Estimates, from a fitted model

GaMo5W2 exhibits an ML-estimated elastic constant C12 of 122 GPa.

BiClSe exhibits an ML-estimated band gap of 2.20 eV.